junction between Al0.75Ga0.25As0.375Sb0.625 and GaAsSb (81.25% Sb), strained to InP (001); ML-HSE06 + SOC (remark: this method failed a lab check); barrier height for electrons going from Al0.75Ga0.25As0.375Sb0.625 to GaAs0.1875Sb0.8125: -0.25 eV
Mg3Al2Si3O12 in Ia-3d, Au on Mg's site, in the growth that favours it most; ML-r²SCAN with HSE06 band edges (remark: further charges may be stable); defect formation energy at mid-gap: 2.10 eV